Properties predicted by machine learning:

Within ML-r2SCAN+U, monoclinic MnB4As6O17 (C2/c, monoclinic) is found to have a total magnetic moment per atom of 0.074 μB/atom.
tetragonal Gd2La2Bi2P (I4/mmm, tetragonal) was studied in ML-r2SCAN+rVV10, where its solar absorptance at zero transmittance equals 58.9 %.
Within ML-r2SCAN+rVV10, the rhombohedral FeSn2Br6 (11-20) surface (R3m, rhombohedral) is found to have an isotropic surface stress f (tensile positive) of 0.01 N/m.
Within ML-r2SCAN meta-GGA, monoclinic Na4CuFeBi2 (C2/m, monoclinic) (at 300 K) is found to have a percentage of κ_lat carried by phonon coherences of 11.9.
Within ML-r2SCAN meta-GGA, AgAlGaSn (Pmmm) is found to have an absorptive part of the interband relative permittivity at 5 eV of 2.27.
Within ML-r2SCAN shifted to the HSE06 gap, monoclinic RbYb(BH4)4 (C2/c, monoclinic) is found to have a n(0) of 1.481.
Within ML-r2SCAN meta-GGA, monoclinic Sr2IrPt (P2_1/m, monoclinic) is found to have an absorptive part of the interband relative permittivity at 1 eV of 9.0.
Within ML-r2SCAN meta-GGA, rhombohedral Ba2PdZnAl6 (R-3m, rhombohedral) is found to have an absorptive part of the interband relative permittivity at 1 eV of 31.6.